Rough figures, taken from calculations and perturbed at random

approximate HSE06 gives F on the O sublattice and Al occupying one Si site on neighbouring sites in α-quartz SiO2 [P3221] an energy released by the reaction Al_Si(-1) + F_O(+1) → Al_Si–F_O(0) of 2.09 eV.
approximate HSE06 predicts that a complex of a single C atom replacing O and the La_Zr substitutional defect at nearest-neighbour separation in monoclinic ZrO2 [P21/c] has a neutral complex dissociation energy of 2.82 eV.
approximate HSE06 gives the nearest-neighbour configuration of a vacancy on the N sublattice and In at a site normally held by Ga in wurtzite GaN [P63mc] (remark: at or just beyond a band edge in HSE06) a transition level below conduction band (0/-1) of -0.19 eV.
approximate HSE06 gives Ge on Ga's site next to Si on Ga's site in monoclinic Ga2O3 a E_B (neutral) of -0.65 eV.
approximate HSE06 predicts that Te on Si's site next to Zn on Si's site in Si-I has a position of the +1/0 level above the VBM of 0.41 eV.
approximate HSE06 predicts that a complex of In in place of one Hf atom and Sc replacing a Hf atom in monoclinic HfO2 [P21/c] (remark: the host may rearrange around In_Hf–Sc_Hf(+1)) has a location of ε(+1/0) above the valence band edge of 0.51 eV.
approximate r2SCAN gives carbon migration by the vacancy mechanism in MgO [Fm-3m] (rock-salt, on O's site, paired with a vacancy of O, charge 0, unpaired electrons: 2) (remark: If the spin changes on the way, to 0 unpaired electrons, the barrier in r2SCAN could be as low as 3.45 eV; If the spin changes on the way, to 0 unpaired electrons, the barrier in HSE06 could be as low as 3.22 eV) a hopping barrier for long-range diffusion (in all three dimensions) of 4.06 eV.
approximate r2SCAN gives the +2 state of Fe on interstitial sites in wurtzite ZnO (unpaired electrons: 4) a hopping barrier for long-range diffusion (within the (0 0 1) plane) of 0.13 eV.
approximate r2SCAN predicts that Ag(i) with charge +1 in tetragonal SrTiO3 has a migration enthalpy (in all three dimensions) of 1.45 eV.
approximate HSE06 predicts that diffusing Ge interstitials in charge state +4 in SnO2 [P42/mnm] (rutile) has a migration barrier (along [0 0 1]) of 0.16 eV.
approximate HSE06 gives a La atom occupying a Hf site in HfZrO4 [Pc] (an ordered alloy) a ε(0/-1) above the valence band maximum of 0.66 eV.
approximate HSE06 gives vacancy-assisted O on Si sites (with V_Si) with charge 0 in SiC [P63mc] (4H, unpaired electrons: 2) (remark: In r2SCAN the search met a form with two or more host atoms on other elements' sites, 5.6 eV under the path's top; The r2SCAN search in 96 sites also met a path whose top is at only about 6.6 eV; If the spin changes on the way, to 0 unpaired electrons, the barrier in r2SCAN could be as low as 5.44 eV; If the spin changes on the way, to 0 unpaired electrons, the barrier in HSE06 could be as low as 5.82 eV, or lower if opposite spins part; In r2SCAN, in the smaller cell, this record's own spin lies at only 6.23 eV at the highest saddle of the path with 0 unpaired electrons) an activation energy for migration (within the (0 0 1) plane) of 7.95 eV.
approximate r2SCAN predicts that interstitial Hf diffusion in ZnS [F-43m] (zinc-blende, charge +2) has a kinetic barrier to long-range diffusion (in all three dimensions) of 0.59 eV.
approximate HSE06 gives F occupying one O site adjacent to F at a site normally held by O in quartz-type GeO2 a ε(+2/0) above the valence band maximum of 3.23 eV.
approximate r2SCAN predicts that the interstitial Ge atom in charge state +2 in bulk hexagonal BN has a kinetic barrier to long-range diffusion (within the (0 0 1) plane) of 0.76 eV.
approximate HSE06 predicts that a nearest-neighbor pair of a vacant Al site and C substituting for As in cubic AlAs (remark: C_As–v_Al(0) can rearrange into a lower defect; C_As–v_Al can rearrange into a lower defect) has a transition level for 0/-1 relative to the VBM of 0.47 eV.
approximate HSE06 predicts that the Y_Al-Zr_Al complex in w-AlN has a binding energy for Y_Al(0) + Zr_Al(0) → Y_Al–Zr_Al(0) of 0.49 eV.
approximate HSE06 gives diffusing Sn interstitials, q = 0 in θ-Al2O3 a migration barrier (along [0 1 0]) of 0.86 eV.
approximate r2SCAN gives Zr on interstitial sites in charge state +4 in TiO2 [P42/mnm] (rutile) (remark: In r2SCAN a form with the displaced host atom further from the guest, or the host further rearranged, lies up to 0.5 eV below the lowest compact form) a migration barrier (along [0 0 1]) of 1.44 eV.
approximate HSE06 gives substitutional C on the Ge site paired with C at a site normally held by Ge at nearest-neighbour distance in diamond-cubic Ge [Fd-3m] an energy of the -1/-2 transition above the valence band top of 0.42 eV.
approximate HSE06 gives an O vacancy beside substitutional Mg on the Al sublattice in rhombohedral LaAlO3 [R-3c] a thermodynamic +1/0 level above the valence band of 3.43 eV.
approximate HSE06 gives the first-neighbour pair formed by a vacancy on the S sublattice and the P-on-S substitution in bulk 2H-MoS2 a binding energy (positive if they attract) (Fermi level at mid-gap) of 0.5 eV.
approximate HSE06 gives a vacant C site directly beside P substituting for C in cubic diamond (C) a 0/-1 charge-state transition energy above the VBM of 0.66 eV.
approximate r2SCAN gives Ti_i(+1) in WSe2 (bulk 2H, unpaired electrons: 3) a migration barrier (within the (0 0 1) plane) of 0.81 eV.